Estimates, from a fitted model

# ML-estimated lattice constant a [Å]; ML-estimated atomic volume [Å^3]; ML-estimated thermal conductivity [W m⁻¹ K⁻¹]
tetragonal DyF₄Rb (space group No. 88) | 6.62, 17.08, 2.3
rhombohedral CsLaSe₂ (space group No. 166) | 4.474, 35.8, 1.5
rhombohedral Mn₆Nb₇ (space group No. 166) | 4.114, 14.80, 26
hexagonal In₀.₃Al₀.₇N (space group No. 186) | 3.499, 11.78, 20
cubic GaZn (space group No. 221) | 3.478, 16.70, 79
rhombohedral As₂CdNa₄ (space group No. 166) | 5.105, 27.8, 1.7
tetragonal BaCuHoO₅Y (space group No. 99) | 4.737, 13.63, 2.3
tetragonal AsCsMg (space group No. 129) | 4.625, 30.9, 2.3
CoGeP3O11 (space group R-3c) | 8.61, 11.86, 3.1
Eu4PdMg (space group F-43m) | 11.95, 34.5, 0.9
Ga2SnV (space group Fm-3m) | 6.51, 17.75, 3.3
tetragonal Be₂Gd₂O₇Te (space group No. 113) | 8.31, 12.71, 1.9
tetragonal BiCo₂LiO₄ (space group No. 129) | 4.650, 12.34, 2.8
tetragonal Mn₀.₁Co₀.₉Sb₂O₄ (space group No. 135) | 8.86, 15.39, 2.5
hexagonal InIrTb (space group No. 189) | 7.61, 21.1, 13
tetragonal Fe₃O₈Ta₂ (space group No. 88) | 6.032, 11.27, 2.7
KSmSe2 (space group R-3m) | 4.261, 29.9, 2.6
WC-type CRe | 2.654, 10.17, 69
hexagonal B₂Cr₀.₁Mo₀.₉ (space group No. 191) | 3.024, 8.49, 46
tetragonal Fe₀.₉₇Ni₀.₀₃F₂ (space group No. 136) | 4.812, 12.09, 4.2
tetragonal Co₂GdSb₂ (space group No. 139) | 4.351, 19.12, 12
cubic CsCuF₃ (space group No. 221) | 5.727, 16.25, 1.5
BaCeAsO (space group P4/nmm) | 4.439, 25.5, 1.6
tetragonal As₂CuP (space group No. 122) | 5.901, 19.91, 5.5
CsVCO3F (space group P-6m2) | 7.18, 15.94, 1.7
cubic Ti₀.₈Hf₀.₂F₂ (space group No. 225) | 6.275, 11.86, 3.1
cubic Os₄PrS₁₂ (space group No. 204) | 9.54, 18.19, 4.6
La0.94Fe4Sb12.02As0.05 (space group Im-3) | 9.35, 22.4, 1.8
cubic Er₁.₆₃₈Tb₀.₁₈₂Ni₂₁B₆ (space group No. 225) | 11.19, 10.49, 22
tetragonal B₂CrFe₄Ti (space group No. 140) | 6.43, 10.12, 18
tetragonal O₂₁Sr₅Yb₈Zn₄ (space group No. 87) | 7.66, 13.08, 2.7
NiCu2GeS4 (space group P32) | 5.487, 18.00, 2.6